Output of a DFT surrogate for known or invented materials:

ML-r2SCAN+rVV10 run on thortveitite-type In2Si2O7 (110) on top of orthorhombic Sn2S3 (001) (remark: this method failed a lab check) finished: work of separation = 0.43 J/m²
ML-r2SCAN+rVV10 with HSE06 band edges run on pyrochlore Gd2Sn2O7 (110) grown on A-type Nd2O3 (0001) (remark: 4f levels left out) finished: valence offset (film less substrate) = -0.68 eV
ML-r²SCAN run on GaTlNaCsF6 [P42/mmc] finished: electronic permittivity by r2SCAN = 2.53
ML-HSE06+SOC run on In0.5Ga0.5P/GaP interface, strained to In0.375Al0.625As (001) (remark: this method failed a lab check) finished: electron barrier from the first layer into the second = -0.17 eV
ML-r²SCAN run on V4ScSr7O16 [P4mm] finished: formation energy = -3.10 eV/atom
ML-r2SCAN+rVV10 run on AsP [Fm-3m], As and P on each other's sites, charge: 0 finished: energy to exchange two nearby atoms = 0.17 eV
ML-r²SCAN run on CaCuAu2Sn2 [I-42d], (101) surface finished: surface energy = 0.77 J/m2
ML-r²SCAN run on Zr3Lu on amorphous HfO2 (remark: a learned potential made the glass) finished: unrelaxed work of separation = 3.76 J/m²